## BeSe(110)/Ge(110) stack, fit 2
ML-r2SCAN+rVV10 with HSE06 band edges results
valence-band edge of BeSe above that of Ge: -1.9 eV

## SnO₂(110)/BaSnO₃(110) stack
ML-r2SCAN+rVV10 with HSE06 band edges results
valence-band edge of SnO₂ above that of BaSnO₃: -0.2 eV